Source of all values: a machine-learned model estimating the named method's output, not calculations or measurements. Some random noise has been added.

We consider W(110) in contact with YAlO3(010) (orthorhombic perovskite structure) across an interface containing an amount of N equivalent to 0.19 ML (remark: this method failed a lab check: a work of adhesion's change between two substrates), for which the ML-predicted r2SCAN+rVV10 impurity-modified work of separation is 2.9 J/m².
Entry for W2C(101) (ζ-Fe2N structure) coated with Au(001), with C impurities at 7.1e14 cm⁻² at the boundary (remark: this method has passed no lab check, and failed one on pairs that react): ML-predicted r2SCAN+rVV10 interfacial work of separation (both surfaces relaxed, impurity retained by the one that binds it more strongly) = 1.5 J/m2.
This section concerns S-ended 211 MAX-type Ti2SC(0001) coated with W(110), with 9.0 atoms of S per square nanometre at the boundary (remark: not checked against measurements), whose relaxed work of adhesion in ML-predicted r2SCAN is 0.01 J/m².
When Ni(001)/PtCoO2(01-12) (delafossite structure) with 1.4e15 atoms/cm² of S between film and substrate (remark: this method has passed no lab check, and failed one on pairs that react) is treated with ML-predicted r2SCAN+rVV10, the film-substrate work of separation (including relaxation, with the impurity remaining on the surface where it is more stable) is 1.0 J/m2.
In this work, the work of separation (relaxed, with the impurity staying on whichever surface gives the lower energy) for the Ni(111)-on-wurtzite-type AlN(10-10) interface carrying P at 0.58 monolayer coverage (remark: this method failed its lab check) at the ML-predicted r2SCAN+rVV10 level is 1.2 J/m².
If you need the relaxed work of separation (cost per unit area of detaching the film, with the impurity on the more favourable face) for a film of W(110) on orthorhombic perovskite-type YAlO3(010) with 2.7 atoms of N per square nanometre at the interface (remark: this method failed a lab check: a work of adhesion's change between two substrates), ML-predicted r2SCAN+rVV10 gives about 2.8 J/m².
For an overlayer of Ru(0001) on Hf-ended HfB2(0001) (aluminium diboride structure) with an amount of O equivalent to 0.22 ML at the buried interface (remark: this method has passed no lab check, and failed one on pairs that react), the ML-predicted r2SCAN+rVV10 impurity-modified work of separation is about 3.6 J/m2.
Modelling the Au(111)/Si-ended La2SiO5(010) (X1 oxyorthosilicate structure) junction incorporating 5.7e14 N atoms per square centimetre (remark: not checked against measurements) with ML-predicted r2SCAN, one finds that the work of separation after relaxation is 0.3 J/m².
